# Machine-learning estimates for known or invented materials (not first-principles results)

formula & space group & functional & interband ε2 (2 eV) \\
\hline
Y3Al2Ge3 & Cmcm & ML-DFT-r2SCAN & 20.8 \\